Surrogate-model predictions

polar orthorhombic HfO2, Fe in interstitial configuration carrying total charge +3 / ML-r2SCAN / activation energy for migration: 2.89 eV
α-Al2O3, one H atom in an interstitial position adjacent to the Re_Al substitutional defect / estimated HSE06 / defect-pair binding energy for Re_Al(-2) + H_i(-1) → Re_Al–H_i(-3): 0.19 eV